| Crystal | Space group | Case | Method | Result |
|---|---|---|---|---|
| hexagonal aluminum arsenide (AlAs) | P6_3mc | neutral aluminum-site vacancy (V(Al)), Al-rich | ML-r2SCAN | unrelaxed formation energy 4.8 eV |
| monoclinic AlNb(NO4)2(SO4) | Cc | - | ML-r2SCAN | hole density of states mass 11 m_e |
| triclinic SrMg2(CO3)2F2 | P-1 | - | ML-r2SCAN | Debye temperature of the mean phonon frequency 967 K |
| rhombohedral sodium zinc phosphide Na4ZnP2 | R-3m | - | ML-r2SCAN+rVV10 | Young's modulus 36 GPa |
| SmCoPa | P4/nmm | - | ML-r2SCAN | interband ε2 (2 eV) 25 |
| orthorhombic Zr2Ga6Cu6Ni15Pd2 | Cmm2 | - | ML-r2SCAN | elastic constant (C66) 77 GPa |
| TePt5Ti4 | P4/mmm | - | ML-r2SCAN | elastic constant (C13) 108 GPa |
| triclinic intermetallic Y3CrAg2 | P-1 | - | ML-r2SCAN | permittivity at 633 nm (ε2) 12 |
| cubic ordered Mg0.5Zn0.5Tb | Fm-3m | - | ML-r2SCAN | permittivity at 633 nm (ε2) 20 |
| ScInCu4F16 | P-31c | - | ML-r2SCAN | elastic constant (C44) 46 GPa |
| pyroxene SrCoGe2O6 | - | - | ML-r2SCAN+U | mean field temperature 21 K |
| Ruddlesden–Popper Ba3Zr2O7 | - | - | ML-r2SCAN | mean longitudinal polar phonon 61 meV |
| Sr2PtSb2 | C2/m | - | ML-r2SCAN | interband ε2 (5 eV) 6.5 |
| rhombohedral copper nickel telluride Cu3Ni3Te8 | R-3m | - | ML-r2SCAN | spin polarisation of current 24 % |
| rhombohedral RbGdSeS | R3m | - | ML-r2SCAN+rVV10 shifted to the HSE06 gap | efficiency of an ideal solar cell 0.5 μm thick by direct absorption 2 % |
| orthorhombic lanthanum magnesium germanide LaMgGe | Pnma | - | ML-r2SCAN | sunlight absorbed by an opaque piece 50 % |